Estimated by a model fitted to DFT

| Compound | Functional | Remark | Work of separation [J/m²] |
|---|---|---|---|
| Fd-3m LuRh2(110) on Pbcn Rh2O3(001) | ML-r2SCAN+rVV10 | this method failed a lab check: work of separation | 4.62 |
| Na2S5(110) with a Bi2MoO6(100) overlayer | ML-r2SCAN+rVV10 | - | 0.53 |